* Au(001)/lithium niobate-structured LiNbO3(11−20): ML-r2SCAN+rVV10 (remark: this method failed a lab check) work of separation 0.64 J/m²
* Rh(001) on Pd2Si(0001) (Fe2P structure): ML-r2SCAN+rVV10 (remark: this method failed a lab check) work of separation 3.95 J/m²